Rough figures, taken from calculations and perturbed at random.

The approximate r²SCAN+rVV10 data give the interfacial work of separation for a film of P-3m1 Sb2Te(0001) on P31c Si3N4(10-10) (remark: this method failed a lab check: work of separation) as 1.11 J/m2.
The entry for a TiN(001)/ε-TaN-structured TaN(10−11) stack records the approximate r²SCAN+rVV10 interfacial work of separation as about 2.9 J/m2.
With exchange and correlation described by approximate r²SCAN+rVV10, the interfacial work of separation for a film of R-3m Sb(01-15) on Pnma Sr2Si(001) (remark: this method failed a lab check: work of separation) is 1.02 J/m2.
Q: What is the approximate r²SCAN+rVV10 interfacial work of separation for a W(110)/Pd2Si(11−21) stack? A: about 3.80 J/m2.
Approximate r²SCAN+rVV10 predicts the interfacial work of separation for a film of Pm-3m Mg3NF3(100) on Pnma MoO3(100) to be about 0.93 J/m2.
According to approximate r²SCAN+rVV10, the interfacial work of separation for a film of Fm-3m Rh(111) on Pmmn Cu3Ge(100) equals 4.57 J/m2.
Next is a film of R3m MoS2(0001) on I-42d CuAlS2(101), where approximate r²SCAN+rVV10 puts the interfacial work of separation at about 0.04 J/m2.
Note that the approximate r²SCAN+rVV10 interfacial work of separation for I41/amd Sn(110) on P63/mmc MnTe(10-12) (remark: this method failed a lab check: work of separation) is about 0.8 J/m2.
The interfacial work of separation obtained with approximate r²SCAN+rVV10 for a film of Pm-3m Ca3SnO(110) on P-4m2 InGaP2(100) [zincblende (110)] is about 1.00 J/m2.
This section concerns Fm-3m PbTe(100) on I-4 ZnGa2S4(100), whose interfacial work of separation in approximate r²SCAN+rVV10 is about 0.36 J/m2.
Checked the approximate r²SCAN+rVV10 interfacial work of separation for a film of Im-3m V(110) on P4_2/nmc HfO2(100) (remark: this method failed a lab check: work of separation) and got about 2.20 J/m2.
What does approximate r²SCAN+rVV10 give for the interfacial work of separation of a film of P6_3/mmc PtSb(10-10) on P6_3/mmc WS2(0001) (remark: this method failed a lab check: work of separation)? 0.26 J/m2.
Next is a film of Pmc2_1 AlInN2(010) [wurtzite (10-10)] on Cmcm MgTi2O5(110), where approximate r²SCAN+rVV10 puts the interfacial work of separation at 2.00 J/m2.
In the case of a film of Fm-3m MgS(100) on I4/mmm Ba2SnO4(001), the interfacial work of separation from approximate r²SCAN+rVV10 is about 0.95 J/m2.
For Fd-3m Si(110) on Pm-3m Sr3BiN(110), we find the approximate r²SCAN+rVV10 interfacial work of separation to be 1.57 J/m2.
Approximate r²SCAN+rVV10 predicts the interfacial work of separation for an Al(001)/anatase-structured TiO2(101) stack (remark: this method failed its lab check) to be about 1.28 J/m2.
With approximate r²SCAN+rVV10, the interfacial work of separation for Pnnm OsP2(010) on P41212 SiO2(101) is 1.9 J/m2.
